# Predictions of a model fitted to DFT for materials that may not exist (not calculations)

Calculations on Hf2CSb (P6_3/mmc) with ML-r²SCAN yield a Poisson ratio of 0.318.